All values below are estimates from a machine-learned model of what the named method would give, not calculations or measurements. Some random noise has been added.

Surrogate r2SCAN segregation energy (dopant energy at the best interface site minus that inside the semiconductor) for Ga occupying one Ge site at the Ge(111) face beneath a layer of Os (remark: an idealized interface): -0.4 eV.
The predicted pairing energy (isolated neutral defects minus neutral pair, positive if bound) for the nearest-neighbour configuration of the Cl-on-O substitution and the Ag_i defect in bixbyite Sc2O3, using surrogate HSE06, is -0.32 eV.
We report the surrogate HSE06 overall binding energy for a vacant site bordered by two Sn and two Se in substitutional positions in silicon (remark: all defects neutral) as 6.7 eV.
The surrogate HSE06 result for the pair binding energy of the 1NN complex of a single Cu atom replacing Ge with Ru at a site normally held by Ge in quartz-type GeO2 (remark: all defects neutral) is about 2.21 eV.
For ZrC on Si(111) with Se at a site normally held by Si at the interface (remark: an idealized interface), the dopant segregation energy expected from surrogate r2SCAN is about -3.1 eV.
For the complex formed when an extra Ru atom between lattice sites joins the Ge3V cluster in Si (Fd-3m) (remark: all defects neutral), the incremental interstitial binding energy at the surrogate HSE06 level of theory is about 4.1 eV.
